We used a machine-learned model to estimate what the named method would give for every value below; these are not calculations or measurements. Some random noise has been added.

Using estimated HSE06, we find that the defect binding energy (pair and separate parts all uncharged, positive means bound) for an empty Ga lattice site as a nearest neighbour of substitutional Y on the Zn site in InGaZnO4 (P2/m) is about 3.19 eV.
The estimated HSE06 functional places the neutral-pair binding energy (positive when the pair is more stable than its separate neutral parts) for Mn at a site normally held by Ge and a single Li interstitial in adjacent positions in the SiGe (F-43m) lattice at about 1.84 eV.
Within estimated HSE06, the defect-defect binding energy for a single H atom replacing N with substitutional H on the N site as its nearest neighbour in cubic BN (remark: all defects neutral) comes to 0.47 eV.
The binding energy (separated minus paired, all defects neutral) obtained with estimated HSE06 for the Sc-on-Mo substitution directly beside the Sb-on-S substitution in monolayer MoS2 is 0.3 eV.
